Formula	Space group	System	Theory	Remark	Result
Al5Re3Sm4(101) surface	No. 4	-	ML-r2SCAN	-	γ_surf 1.46 J m⁻²
F in Cu at 700 K	-	-	ML-r2SCAN	-	segregation free energy at grain boundaries (ΔF_seg) -0.92 eV
NaNbO3/KTaO3 on LaInO3(001)	-	-	an ML model of a dielectric-dependent hybrid + SOC	this method failed a lab check	conduction band offset (KTaO3 relative to NaNbO3) 0.42 eV
CdPd2Pt2(201) surface	No. 127	-	ML-LDA	-	γ_surf 1.74 J m⁻²
Ca3Cu2Er2O10Pt	No. 12	-	ML-r2SCAN	-	me* 15.0 m_0
Ca2Pt2Rh	No. 71	-	ML-r2SCAN	-	compression modulus 106 GPa
NpSi2(331) surface	No. 227	-	ML-r2SCAN+rVV10	-	workfunction 3.89 eV
Ba3BrGaS4	No. 62	-	ML-r2SCAN+rVV10	-	estimated energy band gap 3.49 eV
a-Mo87Nb4Si3C6	-	-	ML-r2SCAN	a learned potential made the glass	energy of formation from the elements 0.25 eV atom⁻¹
1L-ZrSe3/palladium(110)	-	-	ML-r2SCAN+rVV10 with HSE06 band edges	this method failed a lab check	Ec − EF at the interface 0.39 eV
In0.1875Ga0.8125Sb/InAs on GaSb(001)	-	-	ML-HSE06 + SOC	this method failed a lab check	valence band offset (In0.1875Ga0.8125Sb relative to InAs) 0.64 eV
Al3LaPd	No. 107	-	ML-r2SCAN	-	compression modulus 91 GPa
BaGeO5Ru	No. 15	-	ML-r2SCAN and HSE06	-	static εr 17.1
AlHf2Zn(112) surface	No. 12	-	ML-r2SCAN	-	workfunction 4.28 eV
Be2Er2O7Ti	No. 113	-	ML-r2SCANh	-	static εr 14.1
Sr2Mg3Ta2Te3O18	R-3m	at 300 K	ML-r2SCAN	-	isotopically pure lattice thermal conductivity 2.71 W/(m K)